Machine-learning estimates, not calculations

ML-estimated HSE06 predicts that N occupying one C site as a nearest neighbour of substitutional Cl on the C site in 4H-SiC has a binding energy for Cl_C(-1) + N_C(+1) + e⁻ → Cl_C–N_C(-1) of 0.82 eV.

estimated HSE06 gives C on the Hf sublattice immediately neighbouring the Nb_Hf substitutional defect in monoclinic HfO2 [P21/c] a binding energy (positive if they attract) (C_Hf(-3) + Nb_Hf(-1) → C_Hf–Nb_Hf(-4)) of 0.47 eV.

ML-estimated HSE06 gives the nearest-neighbour pair of a single S atom replacing O and Re substituting for Si in α-quartz SiO2 [P3221] a binding energy of the neutral pair of 0.81 eV.

ML-HSE06 gives a nearest-neighbor pair of a Lu_Al substitution and Li replacing an Al atom in alpha-Al2O3 [R-3c] a binding energy for E_F pinned at the conduction band's bottom of 0.23 eV.

estimated HSE06 predicts that interstitial F next to interstitial F in β-Ga2O3 has a binding energy of the -2 complex of 0.06 eV.

estimated HSE06 predicts that the nearest-neighbour configuration of one Be atom in an interstitial position and the Ge_Ga substitutional defect in wurtzite GaN has an energy released by the reaction Ge_Ga(+1) + Be_i(+2) → Ge_Ga–Be_i(+3) of -1.04 eV.

ML-predicted HSE06 gives interstitial Cu next to interstitial H in diamond cubic Si [Fd-3m] a binding energy (positive if they attract) (between neutral defects) of 1.68 eV.

surrogate HSE06 gives a complex of substitutional Ti on the Zr sublattice and W on the Zr site in monoclinic ZrO2 a binding energy with pair and constituents neutral of 0.16 eV.